Surrogate-model predictions

At the ML-DFT-HSE06 level, Li on the Ga site next to a N interstitial defect in monoclinic gallium oxide (remark: shallow levels aren't counted) shows a charge-state transition level (+2/+1) referenced to the VBM of 0.85 eV.